Approximate values: calculated results with some random noise added.

[approximate r2SCAN] The E_seg per defect for a 2-fold supercell of the Σ3(112) molybdenum grain boundary with carbon in interstice 3 and sulfur replacing the host atom at the tight site is about -1.00 eV.
The approximate r2SCAN metastable (0/+) CTL above the VBM for the vacancy-vacancy pair (V_O–V_Sn) in tetragonal rutile SnO₂ (remark: the host may rearrange around v_O–v_Sn(+1); v_O–v_Sn can rearrange into a lower defect) is 1.06 eV.
Here the (+/2+) CTL above the VBM for La on Hf's site next to a vacancy of O in HfO2 (Pca21) is given by approximate r2SCAN as about -0.31 eV.
For a system consisting of the C-Cu pair (C_O–Cuᵢ) in sapphire (Al₂O₃) (remark: C_O–Cu_i(+5) can rearrange into a lower defect; C_O–Cu_i(+5) may not be converged; the host may rearrange around C_O–Cu_i(+5); a level of C_O–Cu_i may be missing), the approximate HSE06 pairing energy for (C_O-Cuᵢ)••••• from C_O••• + Cuᵢ•• (positive = bound) is about -1.48 eV.
